Surrogate-model predictions for real and hypothetical materials:

## AgMnInTe3 in Cm
ML-r²SCAN+rVV10 and r²SCAN results
band center of the strongest IR absorption: 180 cm⁻¹

## Li2CaMgCl6 in R3
ML-r²SCAN+rVV10 and r²SCAN results
band center of the strongest IR absorption: 264 cm⁻¹

## Cu1 O8 Sn2 Zr3 in Cm
ML-PBEsol+U results
band center of the strongest IR absorption: 373 cm⁻¹

## Bi2 La4 Te9 in Pnma
ML-r²SCAN+rVV10 and r²SCAN results
band center of the strongest IR absorption: 101 cm⁻¹